Zn4CdS5 (space group P3m1)
functional: ML-r2SCAN, quasi-harmonic to first order
mean linear thermal expansion coefficient at room temperature from r2SCAN: 7 ppm/°C

glassy (In2O3)0.493(GeO2)0.448(SiO2)0.06
functional: ML-r2SCAN+rVV10
remark: a learned potential made the glass
material density: 6.0 g/cm^3